A fitted model's guesses (not first-principles results).

Calculations on InSbS4(100) surface (space group P2/m, #10) (from the bulk band edges) with ML-DFT-HSE06 yield an ionisation energy of 6.91 eV. Calculations on SnFeP2(110) surface (space group I-42d, #122) (from the bulk band edges) with ML-DFT-HSE06 yield an ionisation energy of 5.42 eV. Calculations on BaHgO2(100) surface (space group Pnma, #62) (from the bulk band edges) with ML-DFT-r2SCAN yield an ionisation energy of 5.00 eV. Calculations on the (101) surface of KGa2TiSbO8 (space group P42/m) (from the bulk band edges) with ML-DFT-r2SCAN yield an ionisation energy of 6.28 eV. With ML-DFT-HSE06, we obtain for the (100) surface of Y2PtSe4 (space group P-1) (from the bulk band edges) an ionisation energy of 5.59 eV. Calculations on GeMo2O6(310) surface (space group Pbcn, #60) (from the bulk band edges) with ML-DFT-HSE06 yield an ionisation energy of 6.45 eV. Calculations on the (110) surface of BaSrGa2Ge4As6 (space group Pnma) (from the bulk band edges) with ML-DFT-HSE06 yield an ionisation energy of 4.22 eV. Calculations on Li5AlH8(111) surface (space group Cmmm, #65) (from the bulk band edges) with ML-DFT-r2SCAN yield an ionisation energy of 5.21 eV. With ML-DFT-HSE06, we obtain for zinc selenate(110) surface (space group Pnma, #62) (from the bulk band edges) an ionisation energy of 9.65 eV. With ML-r2SCAN+U, we obtain for the (12-1) surface of PtTi16V7O40 (space group P-1) (from the bulk band edges) an ionisation energy of 4.57 eV. Calculations on CaSiP2(100) surface (space group Fdd2, #43) (from the bulk band edges) with ML-r2SCAN+rVV10 yield an ionisation energy of 4.86 eV. Calculations on IN2F(001) surface (space group P212121, #19) (from the bulk band edges) with ML-DFT-HSE06 yield an ionisation energy of 7.57 eV.